Approximate values: calculated results with some random noise added.

Approximate r²SCAN with HSE06 band edges electron injection barrier for the Ru/CdSe(000-1) contact (remark: this method failed a lab check: a barrier's change between two contacts on one III–V crystal; this method failed a lab check: a barrier's change between two nitrides or other such compounds on Si or Ge): -0.19 eV.
Estimated conduction-edge offset (insulator minus the semiconductor) for amorphous Ta0.8Zr0.2O2.4/GaN (remark: a learned potential made the glass; this method failed a lab check: barrier for electrons) (approximate r²SCAN with hybrid band edges): about 1.18 eV.
Evaluating the conduction-edge offset (insulator minus the semiconductor) for amorphous AlYO3/Si (remark: a learned potential made the glass; this method failed its lab check) with approximate r²SCAN with hybrid band edges gives about 1.0 eV.
Using approximate r²SCAN with HSE06 band edges, we find that the electron injection barrier for the ErAu/AlN(0001) contact (remark: this method failed its lab check; 4f levels left out) is 2.6 eV.
For YRh on InGaAs2(001) (remark: this method failed its lab check), we find the approximate r²SCAN with HSE06 band edges electron injection barrier to be -0.56 eV.
The short answer is that the approximate r²SCAN with HSE06 band edges electron injection barrier for the PtTe2/AlN(000-1) contact (remark: this method failed its lab check) is about 3.2 eV.
For a CrB-type NiB(010) contact on cubic PbSe(100) (remark: this method failed a lab check: a barrier's change between two metals on one substrate), the approximate r²SCAN+rVV10 with HSE06 band edges electron injection barrier is 0.36 eV.
Density functional theory with approximate r²SCAN+rVV10 with HSE06 band edges puts the electron injection barrier for Au(001) deposited on MgCO3(10−14) at 3.2 eV.
In this work, the electron injection barrier for the NiB/GaN(10-10) contact (remark: this method failed its lab check) at the approximate r²SCAN with HSE06 band edges level is about 0.4 eV.
Result for amorphous B0.7Mg0.3O1.35/GaN (remark: a learned potential made the glass; this method failed a lab check: barrier for electrons), approximate r²SCAN with hybrid band edges level, conduction-edge offset (insulator minus the semiconductor): 3.90 eV.
With approximate r²SCAN with HSE06 band edges, the electron injection barrier for ZrRu2 on ZnO(000-1) (remark: this method failed its lab check) is about 0.7 eV.
Entry for ScZn on InAlAs2(001) (remark: this method failed its lab check): approximate r²SCAN with HSE06 band edges electron injection barrier = about 0.3 eV.
At the approximate r²SCAN with HSE06 band edges level, the electron injection barrier for the Y2In/GaN(0001) contact (remark: this method failed its lab check) is about 0.9 eV.
